Please note that all values here are machine-learned estimates of the indicated method's results, not actual calculations or measurements. Some random noise has been added.

For the first-neighbour pair formed by interstitial Zr and substitutional C on the O site in ZrO2, the surrogate HSE06 pair dissociation energy (energy needed to split the neutral pair into isolated neutral defects) is 5.4 eV.
Surrogate HSE06 predicts the neutral-pair binding energy for the 1NN complex of an interstitial Li atom with Br substituting for C in 3C-SiC to be about 0.1 eV.
For reference, the surrogate HSE06 pair binding energy (neutral charge states, negative if unbound) for a defect pair in zinc-blende InP with the Ni_In substitutional defect next to the C_P substitutional defect is -0.44 eV.
Using surrogate HSE06, we find that the pair stabilization energy (energy saved by combining two neutral defects into a neutral complex) for the nearest-neighbour pair of Sb at a site normally held by S and the Sn_Zn substitutional defect in zinc-blende ZnS is 3.34 eV.
For the binding energy (neutral pair relative to its separate neutral parts, positive if bound) for an interstitial Zn atom next to the N interstitial in GaSb, the surrogate HSE06 value is 2.2 eV.
Within surrogate HSE06, the pairwise binding energy for the Ge-on-B substitution as a nearest neighbour of P at a site normally held by As in BAs (F-43m) (remark: all defects neutral) comes to 0.92 eV.
Evaluating the pairwise binding energy for the O_i defect paired with the Zr_i defect at nearest-neighbour distance in SnO (P4/nmm) (remark: all defects neutral) with surrogate HSE06 gives about 1.2 eV.
When Mg substituting for Mo directly beside a single N atom replacing Se in monolayer MoSe2 is treated with surrogate HSE06, the neutral complex binding energy is 0.52 eV.
Modelling the Na_i defect paired with substitutional S on the P site at nearest-neighbour distance in InP (F-43m) (remark: all defects neutral) with surrogate HSE06, one finds that the binding energy is 0.6 eV.
In the surrogate HSE06 description of a complex of Se substituting for O and substitutional Te on the O site at nearest-neighbour separation in rutile TiO2, the binding energy (energy released when two neutral defects form a neutral pair) is 0.8 eV.
In the case of a single Bi atom replacing O paired with one Bi atom in place of a host O atom at nearest-neighbour distance in Al2O3 (C2/m), the binding energy (cost of moving the two defects far apart, all species neutral) from surrogate HSE06 is 0.32 eV.
In surrogate HSE06, the neutral binding energy (referenced to the two isolated neutral defects, positive if pairing is favoured) associated with Br substituting for O as a nearest neighbour of As substituting for Zn in ZnO (P63mc) is about -0.3 eV.
We consider the first-neighbour pair formed by vanadium on the Ga sublattice and Ag occupying one Ga site in Ga2O3, for which the surrogate HSE06 association energy (energy released on pairing, with all species neutral) is about 3.83 eV.
In surrogate HSE06, the association energy (energy released on pairing, with all species neutral) associated with monolayer WSe2 containing one Mn atom adsorbed on the sheet and the Si-on-W substitution as nearest neighbours is about 4.1 eV.
Going by surrogate HSE06, the complex binding energy (sum of the two neutral formation energies minus that of the neutral pair) for the first-neighbour pair formed by interstitial Sc and the Cu_i defect in BAs should be 0.4 eV.
Modelling Mn occupying one Si site directly beside a vacancy on the Si sublattice in hafnon, HfSiO4 with surrogate HSE06, one finds that the pair binding strength (energy by which the neutral pair lies below its separate neutral constituents) is 0.8 eV.
With surrogate HSE06, the pair dissociation energy (energy needed to split the neutral pair into isolated neutral defects) for the Sb_Mo substitutional defect as a nearest neighbour of Cu occupying one Mo site in bulk 2H-MoS2 is about 0.6 eV.
